# Predictions of a model fitted to DFT for real and hypothetical materials (not calculations)

We ran ML-r2SCAN+rVV10 on monoclinic Ti₂PtSe₆ (C2/m) and found that its ε2^inter(1.25 eV) is 10.5.
We ran ML-r2SCAN meta-GGA on Ag2Rh3Ga2 (C2/m) and found that its ε2^inter(1.25 eV) is 30.2.
We ran ML-r2SCAN meta-GGA on tetragonal BaMg₂InSn (P4/nmm) and found that its ε2^inter(1.25 eV) is 11.0.
When trigonal CaMg₂Sn₂ (P3̄m1) is calculated with ML-r2SCAN meta-GGA, the ε2^inter(1.25 eV) is 7.1.
We ran ML-r2SCAN meta-GGA on tetragonal Sr₃Sc₃Ni₃Sb₆Rh₈ (P4/nmm) and found that its ε2^inter(1.25 eV) is 23.9.
We ran ML-r2SCAN meta-GGA on monoclinic La₂Mn₁₅Fe₉ (Cm) and found that its ε2^inter(1.25 eV) is 36.4.
When orthorhombic CaCoP (Pnma) is calculated with ML-r2SCAN meta-GGA, the ε2^inter(1.25 eV) is 19.4.
We ran ML-r2SCAN meta-GGA on hexagonal Ba₄Ca₂Hf₂ZnAu₁₃ (P6₃/mmc) and found that its ε2^inter(1.25 eV) is 23.2.
We ran ML-r2SCAN meta-GGA on hexagonal Ca₄MgGa₃SnRh (P6₃/mmc) and found that its ε2^inter(1.25 eV) is 25.1.
We ran ML-r2SCAN meta-GGA on tetragonal SrCr₂Al₂C (P4/mmm) and found that its ε2^inter(1.25 eV) is 21.8.
When monoclinic Y₈PtAu₂ (C2/m) is calculated with ML-r2SCAN meta-GGA, the ε2^inter(1.25 eV) is 27.2.
We ran ML-r2SCAN meta-GGA on rhombohedral Zr₉Al₉Ag₄Au₂ (R3̄m) and found that its ε2^inter(1.25 eV) is 31.8.